Machine-learning estimates, not calculations

* Pm-3m YbIn(100) on P63/mmc CuScO2(11-20): ML-r²SCAN+rVV10 (remark: this method failed a lab check: work of separation) work of separation 1.34 J/m²
* Nb3Se4(11-20) on a Zr3Al3C5(0001) substrate: ML-r²SCAN+rVV10 work of separation 1.28 J/m²
* RbPrSe2(10-11) on a RbNdSe2(10-11) substrate: ML-r²SCAN+rVV10 work of separation 0.94 J/m²
* Pt2Si3(0001) on a Pd2Si(0001) substrate: ML-r²SCAN+rVV10 work of separation 3.1 J/m²
* Ru(0001) on a CaGa2As2(11-20) substrate: ML-r²SCAN+rVV10 (remark: this method failed a lab check: work of separation) work of separation 2.67 J/m²
* RuAl(110) on a Co2Si(001) substrate: ML-r²SCAN+rVV10 work of separation 3.94 J/m²
* Cu3Au(110) on a ZrSe3(001) substrate: ML-r²SCAN+rVV10 (remark: this method failed a lab check: work of separation) work of separation 1.43 J/m²
* NbP(001) on a LuIr2(100) substrate: ML-r²SCAN+rVV10 work of separation 4.31 J/m²
* TiC(100) on a Ni3P(110) substrate: ML-r²SCAN+rVV10 work of separation 3.04 J/m²
* Au(001)–TaSi2(11−21) interface: ML-r²SCAN+rVV10 (remark: this method has passed no lab check, and failed one on pairs that react) work of separation 2.76 J/m²
* WC(10-11) on a ZnO(0001)A substrate: ML-r²SCAN+rVV10 (remark: this method failed a lab check: work of separation) work of separation 3.39 J/m²
* Hf2Si(211) on a ScPd3(100) substrate: ML-r²SCAN+rVV10 work of separation 3.91 J/m²
* Bi(0001) on a Sc2C(0001) substrate: ML-r²SCAN+rVV10 work of separation 1.45 J/m²
* KMgH3(110) on a Bi2MgO6(110) substrate: ML-r²SCAN+rVV10 work of separation 2.33 J/m²
* MgAu(110) on a Ba3SnO(100) substrate: ML-r²SCAN+rVV10 work of separation 1.3 J/m²
* Ta3B2(110) on a Pd2Si(0001) substrate: ML-r²SCAN+rVV10 work of separation 3.95 J/m²
* AlAs(100) on a KF(100) substrate: ML-r²SCAN+rVV10 work of separation 0.58 J/m²
* Pa(110) on a TiRe(111) substrate: ML-r²SCAN+rVV10 work of separation 5.54 J/m²
* Bi2O2Te(103) on a GaSb(110) substrate: ML-r²SCAN+rVV10 work of separation 0.67 J/m²
* IrGe(101) on a LaSeF(0001) substrate: ML-r²SCAN+rVV10 (remark: this method failed a lab check: work of separation) work of separation 0.94 J/m²
* I-4 ZnGa2S4(100) on P63mc AlN(10-10): ML-r²SCAN+rVV10 work of separation 0.5 J/m²
* P42/mnm GeO2(100) on I41/amd NbBO4(110): ML-r²SCAN+rVV10 work of separation 1.51 J/m²
* Fe(110) on Nb-ended Nb2AlC(0001) (211 MAX structure): ML-r²SCAN+rVV10 (remark: this method has passed no lab check, and failed one on pairs that react) work of separation 5.1 J/m²
* Im-3m Nb(111) on Fd-3m YPt2(111): ML-r²SCAN+rVV10 work of separation 3.82 J/m²
* P63mc AlN(0001)A on Fm-3m Rb2TeCl6(111): ML-r²SCAN+rVV10 work of separation 0.46 J/m²
* BaSnO3(100) on a HfPdSn(100) substrate: ML-r²SCAN+rVV10 work of separation 2.25 J/m²
* RuGa2(010) on a CuInSe2(110) substrate: ML-r²SCAN+rVV10 work of separation 1.32 J/m²
* IrSi(101) on a Cu2CdSiSe4(010) substrate: ML-r²SCAN+rVV10 (remark: this method failed a lab check: work of separation) work of separation 1.1 J/m²
* Ti3SiC2(0001) on an In6WO12(0001) substrate: ML-r²SCAN+rVV10 (remark: this method failed a lab check: work of separation) work of separation 3.78 J/m²
* Mo3Te4(01-12) on a Co2FeAl(110) substrate: ML-r²SCAN+rVV10 work of separation 1.27 J/m²
* ZrRu(111) on a Ni3N(0001) substrate: ML-r²SCAN+rVV10 work of separation 4.46 J/m²
* Ir3Si(110) on an AlGaAs2(100) [zincblende (110)] substrate: ML-r²SCAN+rVV10 (remark: this method failed a lab check: work of separation) work of separation 3.7 J/m²